At the ML-DFT (r2SCAN) level, HoZnAu (I4mm) shows a bulk modulus of 94 GPa.
According to ML-r2SCAN+rVV10 with HSE06 band edges, monoclinic Ta2O5(111) covered by cubic TiRu(100) (remark: this method failed a lab check) has an electron barrier of 0.6 eV.
At the ML-r2SCAN+rVV10 level, amorphous Zr35Si33Ta32 oxide (remark: a learned potential made the glass) shows a density of 5.1 g/cm³.
At the ML-DFT (r2SCAN) level, amorphous iron-zirconium-cobalt (53 at.% Fe, 26 at.% Zr and 21 at.% Co) (remark: a learned potential made the glass) shows a formation energy of 0.0 eV/atom.
At the ML-r2SCAN+U level, LaFeGe2O7 (P3121) (remark: without LO-TO splitting) shows a top optical phonon of 857 cm⁻¹.
At the ML-DFT (r2SCAN) level, CrGa15Si3Bi4Pd5 (Amm2) shows a resistivity at 300 K of 61 μΩ cm.
According to ML-HSE06+SOC, the In0.25Ga0.75As0.1875Sb0.8125/In0.875Ga0.125As0.6875P0.3125 interface (substrate: GaSb(001)) (remark: this method failed a lab check) has an electron barrier from the first layer into the second of -0.4 eV.
According to ML-r2SCAN+rVV10 with HSE06 band edges, a film of cubic NaF(100) on rhombohedral RbTbS2(0001) (remark: 4f levels left out) has a valence offset (film less substrate) of -5.7 eV.
According to ML-DFT (r2SCAN), Bi2Ir4FeMn3 (I4/mmm) has an estimated band gap of 0.0 eV.
At the ML-r2SCAN+rVV10 level, a (001)-oriented surface of LiLaSe2 (P21/c) shows a surface energy of 0.7 J/m².
At the ML-r2SCAN+rVV10 level, Y3CaAs4 (P2/c) shows a shear modulus of 40 GPa.
According to ML-DFT (r2SCAN), HfGa3 on top of Ga2AsSb(001) has an interface energy of 0.9 J/m².
At the ML-DD-RSH-CAM level, substitutional Li on the Ca site in Ca2Si (Pnma) (remark: further charges may be stable) shows a transition level above valence band (0/-1) of 0.0 eV.
At the ML-r2SCAN+rVV10 level, a RuAl(110)/Na2O(110) stack (remark: this method failed a lab check) shows a work of separation of 1.3 J/m².
According to ML-r2SCAN+rVV10, tetragonal PrOBr(001) on an orthorhombic CaSnO3(001) substrate (remark: this method failed a lab check) has a work of separation of 0.5 J/m².
At the ML-DD-RSH-CAM level, a H interstitial in ordered Hg0.25Cd0.75Se (Pmn21) (remark: further charges may be stable) shows a transition level above valence band (+1/0) of 1.5 eV.